ML-r2SCAN+rVV10 predicts that amorphous Hf0.78Ta0.1Al0.09Zr0.03O2 (remark: a learned potential made the glass) has a formation energy per atom of -3.6 eV/atom. ML-DFT-r2SCAN gives amorphous Au0.36Ni0.34P0.3 (remark: a learned potential made the glass) a formation energy per atom of -0.1 eV/atom. ML-r2SCAN+rVV10 predicts that amorphous Al0.51N0.4O0.09 (2.877 g/cc) (remark: a learned potential made the glass) has a formation energy per atom of -1.8 eV/atom. ML-r2SCAN+rVV10 gives amorphous Ga0.52In0.37Si0.11O1.55 (remark: a learned potential made the glass) a formation energy per atom of -2.0 eV/atom. ML-r2SCAN+rVV10 gives amorphous Se0.4Ge0.36Te0.16Si0.08 (remark: a learned potential made the glass) a formation energy per atom of -0.1 eV/atom. ML-r2SCAN+rVV10 predicts that amorphous Si0.44Ta0.34Ga0.12Ti0.1O2.11 (remark: a learned potential made the glass) has a formation energy per atom of -2.9 eV/atom. ML-r2SCAN+rVV10 gives amorphous In39Sn34Ga27 oxide (remark: a learned potential made the glass) a formation energy per atom of -1.8 eV/atom. ML-r2SCAN+rVV10 gives amorphous Ge0.45Se0.39Sb0.16 (remark: a learned potential made the glass) a formation energy per atom of 0.0 eV/atom. ML-r2SCAN+rVV10 predicts that amorphous Zn46In28Al16Ga10 oxide (remark: a learned potential made the glass) has a formation energy per atom of -1.9 eV/atom. ML-r2SCAN+rVV10 predicts that amorphous In0.68W0.21Nb0.11O1.93 (remark: a learned potential made the glass) has a formation energy per atom of -2.1 eV/atom. ML-r2SCAN+rVV10 predicts that amorphous B0.72Si0.15Zn0.13O1.51 (remark: a learned potential made the glass) has a formation energy per atom of -2.5 eV/atom. ML-r2SCAN+rVV10 predicts that amorphous Si0.56Ta0.36W0.08O2.26 (remark: a learned potential made the glass) has a formation energy per atom of -2.9 eV/atom. ML-r2SCAN+rVV10 gives amorphous Al31Te39Se30 (remark: a learned potential made the glass) a formation energy per atom of -0.5 eV/atom. ML-r2SCAN+rVV10 predicts that amorphous Sn0.39Sr0.32Y0.29O1.53 (remark: a learned potential made the glass) has a formation energy per atom of -2.8 eV/atom. ML-r2SCAN+rVV10 gives amorphous ZnInSnOx (Zn:In:Sn = 45:36:19) (remark: a learned potential made the glass) a formation energy per atom of -1.7 eV/atom. ML-r2SCAN+rVV10 predicts that amorphous Ge0.35Te0.34Se0.31 (remark: a learned potential made the glass) has a formation energy per atom of -0.1 eV/atom.